This document contains no calculations or measurements, only machine-learned estimates of what each named method would give. Some random noise has been added.

If ML-r2SCAN is used for Sn(100)/anti-anatase-type Mo2N(101) with Cl at an areal density of 7.9 nm^-2 between film and substrate (remark: not checked against measurements), the resulting work of separation after relaxation is 0.2 J/m2.
With ML-r2SCAN+rVV10, the relaxed interfacial work of separation for the Ni(111)-on-rutile-type IrO2(110) interface carrying C at 5.0 atoms per nm² (remark: this method has passed no lab check, and failed one on pairs that react) is 2.7 J/m².
Estimated film-substrate work of separation (including relaxation, with the impurity remaining on the surface where it is more stable) for the Cu(001)/SiC(11-20) (4H structure) junction incorporating 1.3e15 S atoms per square centimetre (remark: not checked against measurements) (ML-r2SCAN): 1.57 J/m².
Within the ML-r2SCAN+rVV10 approximation, the relaxed work of separation (cost per unit area of detaching the film, with the impurity on the more favourable face) for RuAl(110) deposited over N at an areal density of 9.2 nm^-2 on orthorhombic perovskite-type YAlO3(100) (remark: this method failed a lab check: a work of adhesion's change between two substrates) takes the value about 1.37 J/m2.
Entry for Ag(001) on tugarinovite-type WO2(111) with a sheet density of 2.7e14 F atoms per cm² where the two meet (remark: this method has passed no lab check, and failed one on pairs that react): ML-r2SCAN+rVV10 relaxed work of separation (impurity left on the energetically preferred surface) = 0.9 J/m2.
